Formula & Space group & Method & Result \\
\hline
monoclinic CdZn3Be12Mg4Te20 & Pc, No. 7 & ML-r2SCAN+rVV10 & average linear thermal expansivity at T = 300 K 7.7 ×10⁻⁶ K⁻¹ \\
orthorhombic Al3NdBaO7 & Cmm2, No. 35 & ML-r2SCAN, quasi-harmonic to first order & mean linear thermal expansion coefficient at 300 K from r2SCAN 6.5 ×10⁻⁶ K⁻¹ \\
tetragonal PdLa2BaO5 & P-4, No. 81 & ML-r2SCAN meta-GGA & average linear thermal expansivity at T = 300 K 12.1 ×10⁻⁶ K⁻¹ \\
trigonal YLa2S3 & P-3m1, No. 164 & ML-r2SCAN, quasi-harmonic to first order & mean linear thermal expansion coefficient at 300 K from r2SCAN 10.5 ×10⁻⁶ K⁻¹ \\
tetragonal BiAsPt12 & P-4, No. 81 & ML-r2SCAN, quasi-harmonic to first order & mean linear thermal expansion coefficient at 300 K from r2SCAN 9.6 ×10⁻⁶ K⁻¹ \\
orthorhombic Be7Mg8Si8 & P212121, No. 19 & ML-r2SCAN, quasi-harmonic to first order & mean linear thermal expansion coefficient at 300 K from r2SCAN 13.0 ×10⁻⁶ K⁻¹ \\
orthorhombic Ge2N2Te & Cmc21, No. 36 & ML-r2SCAN, quasi-harmonic to first order & mean linear thermal expansion coefficient at 300 K from r2SCAN 5.4 ×10⁻⁶ K⁻¹ \\
tetragonal CoErC & P42/mmc, No. 131 & ML-r2SCAN meta-GGA & average linear thermal expansivity at T = 300 K 5.4 ×10⁻⁶ K⁻¹ \\
rhombohedral lacunar spinel Mo4GaSe8 & - & ML-r2SCAN, quasi-harmonic to first order & mean linear thermal expansion coefficient at 300 K from r2SCAN 8.8 ×10⁻⁶ K⁻¹ \\
orthorhombic CoBeB2 & Pmmn, No. 59 & ML-r2SCAN, quasi-harmonic to first order & mean linear thermal expansion coefficient at 300 K from r2SCAN 7.5 ×10⁻⁶ K⁻¹ \\
orthorhombic LaTi4S & Aem2, No. 39 & ML-r2SCAN, quasi-harmonic to first order & mean linear thermal expansion coefficient at 300 K from r2SCAN 9.4 ×10⁻⁶ K⁻¹ \\
tetragonal Al5Be11Ba10 & P4/mmm, No. 123 & ML-r2SCAN, quasi-harmonic to first order & mean linear thermal expansion coefficient at 300 K from r2SCAN 17.5 ×10⁻⁶ K⁻¹ \\
rhombohedral AgLaSe2 & R-3m, No. 166 & ML-r2SCAN+rVV10 & average linear thermal expansivity at T = 300 K 15.8 ×10⁻⁶ K⁻¹ \\
tetragonal Zn3Ti2 & I4/mmm, No. 139 & ML-r2SCAN meta-GGA & average linear thermal expansivity at T = 300 K 13.0 ×10⁻⁶ K⁻¹ \\
orthorhombic VHgO3 & Cmcm, No. 63 & ML-r2SCAN+U & average linear thermal expansivity at T = 300 K 6.3 ×10⁻⁶ K⁻¹ \\
orthorhombic ReTb3B7 & Cmcm, No. 63 & ML-r2SCAN, quasi-harmonic to first order & mean linear thermal expansion coefficient at 300 K from r2SCAN 6.7 ×10⁻⁶ K⁻¹ \\
orthorhombic ZnLa2Si3 & Fmmm, No. 69 & ML-r2SCAN, quasi-harmonic to first order & mean linear thermal expansion coefficient at 300 K from r2SCAN 11.3 ×10⁻⁶ K⁻¹ \\
cubic Cu31BeAs32 & P-43m, No. 215 & ML-r2SCAN, quasi-harmonic to first order & mean linear thermal expansion coefficient at 300 K from r2SCAN 12.0 ×10⁻⁶ K⁻¹ \\
monoclinic Tl2GeO5 & C2/c, No. 15 & ML-r2SCAN, quasi-harmonic to first order & mean linear thermal expansion coefficient at 300 K from r2SCAN 6.0 ×10⁻⁶ K⁻¹ \\
monoclinic Co19Ge12 & C2, No. 5 & ML-r2SCAN, quasi-harmonic to first order & mean linear thermal expansion coefficient at 300 K from r2SCAN 12.8 ×10⁻⁶ K⁻¹ \\
Eu3U2O10 & C2/m & ML-r2SCAN meta-GGA & average linear thermal expansivity at T = 300 K 8.8 ×10⁻⁶ K⁻¹ \\
monoclinic SnGeS3 & C2/m, No. 12 & ML-r2SCAN+rVV10 & average linear thermal expansivity at T = 300 K 14.3 ×10⁻⁶ K⁻¹ \\
tetragonal FeGa2Zn2YTe2 & I4/mmm, No. 139 & ML-r2SCAN meta-GGA & average linear thermal expansivity at T = 300 K 17.7 ×10⁻⁶ K⁻¹ \\
monoclinic Co21Ga7C4N32 & P21/c, No. 14 & ML-r2SCAN meta-GGA & average linear thermal expansivity at T = 300 K 5.9 ×10⁻⁶ K⁻¹ \\
Fe2Sn & Pnma & ML-r2SCAN, quasi-harmonic to first order & mean linear thermal expansion coefficient at 300 K from r2SCAN 16.9 ×10⁻⁶ K⁻¹ \\
Mn2FeCoP2 & Pmc21 & ML-r2SCAN+rVV10 & average linear thermal expansivity at T = 300 K 11.8 ×10⁻⁶ K⁻¹ \\
pyrochlore Mn2Tm2O7 & - & ML-r2SCAN, quasi-harmonic to first order & mean linear thermal expansion coefficient at 300 K from r2SCAN 7.9 ×10⁻⁶ K⁻¹ \\
monoclinic CoZnK2O4 & Cm, No. 8 & ML-r2SCAN, quasi-harmonic to first order & mean linear thermal expansion coefficient at 300 K from r2SCAN 15.9 ×10⁻⁶ K⁻¹ \\
Gd4Zn3Fe3O12 & Pnnm & ML-r2SCAN+U & average linear thermal expansivity at T = 300 K 8.5 ×10⁻⁶ K⁻¹ \\
hexagonal RhPd2CoAl4 & P-6m2, No. 187 & ML-r2SCAN, quasi-harmonic to first order & mean linear thermal expansion coefficient at 300 K from r2SCAN 10.2 ×10⁻⁶ K⁻¹ \\
orthorhombic Ga6Sr5O14 & Cmc21, No. 36 & ML-r2SCAN, quasi-harmonic to first order & mean linear thermal expansion coefficient at 300 K from r2SCAN 7.2 ×10⁻⁶ K⁻¹ \\
triclinic HfMgGe3O9 & P-1, No. 2 & ML-r2SCAN meta-GGA & average linear thermal expansivity at T = 300 K 5.4 ×10⁻⁶ K⁻¹ \\